Rough figures, taken from calculations and perturbed at random.

Estimated E_seg (from bulk Si) for S in place of Ge or Si at the interface of Si on Si0.75Ge0.25(001) (1.66×10¹⁴ per cm²) (remark: the alloy is an ordered stand-in) (approximate r²SCAN): -0.1 eV.
In the case of Bi in place of As at the interface of In0.25Ga0.75As on GaAs(001) (1.56×10¹⁴ per cm²), the dopant energy at the interface relative to that in bulk In0.25Ga0.75As from approximate HSE06 is about -0.05 eV.
The approximate HSE06 result for the E_seg (from bulk Si) of magnesium occupying Ge or Si lattice sites at the interface of Si0.5Ge0.5 on (001)-oriented silicon (1.69·10¹⁴ at./cm²) (remark: the alloy is an ordered stand-in) is -0.53 eV.
Approximate r²SCAN predicts the dopant energy at the interface relative to that in bulk In0.5Al0.5As for an interfacial Ge impurity occupying the Al, Ga or In site in the In0.5Al0.5As-on-In0.5Ga0.5As(001) heterostructure (1.44·10¹⁴ at./cm²) to be -0.07 eV.
Approximate HSE06 predicts the dopant energy at the interface relative to that in bulk GaN for Se substituting for N at the In0.25Ga0.75N/GaN(0001) heterointerface (2.85·10¹⁴ at./cm²) to be about -0.4 eV.
System: Ge on (110) Si with Zn substitution for either Ge or Si at the interface (1.59·10¹⁴ at./cm²); functional: approximate HSE06; E_seg (from bulk Ge): about 0.17 eV.
